Estimated by a model fitted to DFT

## Fm-3m HfN(100) on I4/mmm Rb2HgO2(001)
ML-estimated r²SCAN+rVV10 results
remark: this method failed a lab check: work of separation
work per unit area to separate the interface into two free surfaces: 0.97 J m-2

## NiAl(110) bonded to IrSi(011)
ML-estimated r²SCAN+rVV10 results
remark: this method has passed no lab check, and failed one on pairs that react
reversible work per unit area to separate the interface into two free surfaces: 2.92 J m-2

## TaO2(110) with a Co2FeGa(100) overlayer
ML-estimated r²SCAN+rVV10 results
work per unit area to separate the interface into two free surfaces: 2.08 J m-2

## Al(110) with a PdAs2(110) overlayer
ML-estimated r²SCAN+rVV10 results
work per unit area to separate the interface into two free surfaces: 1.92 J m-2

## HoRh(100) with a TiSb2(101) overlayer
ML-estimated r²SCAN+rVV10 results
work per unit area to separate the interface into two free surfaces: 3.12 J m-2

## CuZn(110) bonded to NaTaO3(001)
ML-estimated r²SCAN+rVV10 results
remark: this method failed a lab check: a work of adhesion's change between two substrates
reversible work per unit area to separate the interface into two free surfaces: 0.78 J m-2

## TlBr(100) with a cubic PbTiO3(100) overlayer
ML-estimated r²SCAN+rVV10 results
work per unit area to separate the interface into two free surfaces: 0.51 J m-2

## TiIr3(111) with a Ni3N(0001) overlayer
ML-estimated r²SCAN+rVV10 results
work per unit area to separate the interface into two free surfaces: 5.32 J m-2